Calculated results with some random noise added

Q: What does approximate HSE06 hybrid DFT give for a vacancy on the magnesium sublattice (V_Mg) in rock-salt magnesium oxide?
A: The ε(+1/+2) − E_v is -0.43 eV.

Task: estimate the approximate HSE06 hybrid DFT result for indium on the gallium site complexed with silicon on the gallium site (In_Ga–Si_Ga) in hexagonal gallium nitride.
Answer: pair binding energy for neutral pair from neutral constituents (> 0 is attractive) 0.2 eV

Q: What does approximate HSE06 hybrid DFT give for barium on the hafnium site complexed with indium on the hafnium site (Ba_Hf–In_Hf) in monoclinic hafnium oxide (space group P2_1/c, #14)?
A: The pair binding energy for Fermi level in the middle of the gap (> 0 is attractive) is -0.18 eV.

Task: estimate the approximate HSE06 hybrid DFT result for Al on Zr's site next to Ge on Zr's site in monoclinic ZrO2 (space group P21/c).
Answer: pair binding energy for neutral pair from neutral constituents (> 0 is attractive) 0.22 eV

Q: What does approximate HSE06 hybrid DFT give for a nitrogen-on-boron antisite (N_B) in h-boron nitride (remark: N_B(+2) may not be converged)?
A: The ε(+1/+2) − E_v is 0.18 eV.

Task: estimate the approximate HSE06 hybrid DFT result for B on Be's site next to interstitial H in wurtzite BeO (space group P63mc) (remark: B_Be–H_i(-4) may not be converged; B_Be(-4) can rearrange into a lower defect; B_Be(-4) may not be converged).
Answer: pair binding energy for Fermi level at the conduction band minimum (> 0 is attractive) -0.44 eV

Task: estimate the approximate HSE06 hybrid DFT result for Cl on C's site next to interstitial F in 4H-SiC (space group P63mc).
Answer: ε(−1/0) − E_v 2.76 eV

Task: estimate the approximate HSE06 hybrid DFT result for a vacancy on the antimony sublattice complexed with hydrogen at an interstitial site (V_Sb–H_i) in zinc-blende gallium antimonide (remark: v_Sb–H_i(-1) can rearrange into a lower defect; v_Sb–H_i can rearrange into a lower defect; v_Sb can rearrange into a lower defect; the host may rearrange around H_i(-1)).
Answer: pair binding energy for V_Sb⁰ + H_i⁻¹ -> (V_Sb-H_i)⁻¹ (> 0 is attractive) 1.96 eV